- P-3m1 SnSe₂(0001) covered by P-3m1 PtTe₂(0001): ML-r2SCAN+rVV10 (remark: this method failed a lab check) work of separation 0.37 J m⁻²
- Pm-3m Ni₃Ge(110)/R-3m LaCuO₂(01-12), coincidence cell 2: ML-r2SCAN+rVV10 with HSE06 band edges (remark: this method failed a lab check) φBn 1.59 eV
- N₈Sc₆W (space group R3m): ML-r2SCANh static k value 40.7
- ordered Ti₀.₂₅Hf₀.₇₅C (space group Pm-3m): ML-PBEsol + SOC room-temperature resistivity 15.7 μΩ-cm
- W5O2Br6 (space group P63mc): ML-DFT-HSE06 predicted band-gap energy 2.63 eV
- Al₃Cu₆PdScSr (space group Fm-3m): ML-DFT-r2SCAN heat of formation -0.29 eV/atom
- S₅TaY₂ (space group Pnma): ML-r2SCAN+rVV10 Drude plasma frequency 1.32 eV
- In₂P₄SiZn (space group I-42m), antisite indium on the zinc sublattice: ML-r2SCAN with HSE06 band edges (remark: further charges may be stable) E(+/0) - E_VBM 2.10 eV
- amorphous SiO2/HfO2 with an oxide layer of 75% Y and 25% P: ML-DFT-r2SCAN (remark: a learned potential made the glass; this method failed a lab check; the HfO2 is largely crystalline) Vt shift -0.345 V
- ScGa/Si(111), with segregated Pt: ML-r2SCAN with HSE06 band edges (remark: this method failed a lab check) φBn 0.31 eV
- P2₁/c As₂Se₃(010) deposited on Fm-3m KI(110): ML-r2SCAN+rVV10 with HSE06 band edges valence band discontinuity ΔEv (positive if higher in As₂Se₃) 0.59 eV
- CuAl₂/CdS(10-10): ML-r2SCAN with HSE06 band edges (remark: this method failed a lab check) φBn -0.01 eV
- LaGaO3 (space group R-3c), Cl on O's site, in the growth that favours it most: ML-r2SCAN with HSE06 band edges (remark: further charges may be stable) formation energy for EF in the middle of the band gap 2.85 eV
- (10-10)-oriented AuDyGa surface (space group P6₃/mmc): ML-DFT-r2SCAN vacuum work function 4.55 eV
- Mg10BeZn3Te14 (space group P-43m), at 300 K: ML-r2SCAN+rVV10 lattice contribution to thermal conductivity in the isotopically pure limit 8.8 W/m·K
- (221)-oriented AgGaLu₂ surface (space group Fm-3m): ML-DFT-r2SCAN vacuum work function 3.47 eV
- I₃O₉Tl (space group R-3), oxygen-site vacancy: ML-DD-RSH-CAM (remark: further charges may be stable) E(0/-) - E_VBM 3.62 eV
- Fddd Sc₂S₃(001) covered by Fm-3m YH₂(111): ML-r2SCAN+rVV10 (remark: this method failed a lab check) work of separation 1.09 J m⁻²
- Ca₂K₆O₁₂Pb₃Sr (space group P-1): ML-r2SCAN+rVV10 valence-band hole effective mass 5.6 mₑ
- Ag2ZnGeTe4 (space group I-4): ML-r2SCAN+rVV10, quasi-harmonic to first order r²SCAN orientation-averaged coefficient of linear thermal expansion at room temperature 7.4 10⁻⁶/K
- Ibam Ba₂ZnAs₂(110) covered by P2/c NiWO₄(120), coincidence cell 2: ML-r2SCAN+rVV10 (remark: this method failed a lab check) work of separation 1.03 J m⁻²
- Mo₅Si₃/SiGe(110): ML-DFT-r2SCAN interfacial energy σ 1.49 J m⁻²
- AlMgScSe₄ (space group P4₁22): ML-DFT-r2SCAN valence-band hole effective mass 0.93 mₑ
- non-crystalline IGZO (In:Zn:Ga = 56:23:21): ML-r2SCAN+rVV10 (remark: a learned potential made the glass) E 106 GPa
- CsNaCaI3Br (space group Cmc21): ML-DFT-r2SCAN G-modulus 6.1 GPa
- Cs₂NdS₆Ta (space group P6₃22), temperature: 300: ML-DFT-r2SCAN isotopically pure average lattice thermal conductivity at room temperature (r2SCAN, BTE) 0.75 W/m·K
- VP on diamond(001): ML-r2SCAN with HSE06 band edges (remark: this method failed a lab check) φBn 4.07 eV
- C2/m Ga₂O₃(100) deposited on R-3m Ba₃P₂O₈(0001): ML-r2SCAN+rVV10 with HSE06 band edges valence band discontinuity ΔEv (positive if higher in Ga₂O₃) -1.78 eV
- MgTe₃Zn₂ (space group Imm2): ML-r2SCAN+rVV10 G-modulus 19.7 GPa
- (321)-oriented ordered Nb₂Ge₀.₅Si₀.₅Sb surface (space group I4/mcm): ML-DFT-r2SCAN vacuum work function 4.30 eV
- ScNi/AlGaN₂(000-1): ML-DFT-r2SCAN interfacial energy σ -0.55 J m⁻²
- non-crystalline AlMgHfON (24.7 at.% Al, 11.3 at.% Mg, 5.9 at.% Hf, 54 at.% O and 4.1 at.% N): ML-r2SCAN+rVV10 (remark: a learned potential made the glass) E_form -3.09 eV/atom